Estimated by a model fitted to DFT

- ferroelectric orthorhombic HfO2, complex of tantalum at the hafnium position and tungsten at the hafnium position: ML-predicted HSE06 Eb (Ta_Hf²⁻ + W_Hf³⁻ -> (Ta_Hf–W_Hf)⁵⁻, positive means attraction) 0.1 eV
- GaN, complex of tellurium at the nitrogen position and yttrium at the gallium position: surrogate HSE06 Eb (Te_N²⁺ + Y_Ga⁰ -> (Te_N–Y_Ga)²⁺, positive means attraction) 0.17 eV
- β-CSi, complex of nitrogen at the silicon position and an interstitial cobalt atom: ML-estimated HSE06 Eb (n-type limit, EF = Ec, positive means attraction) 1.44 eV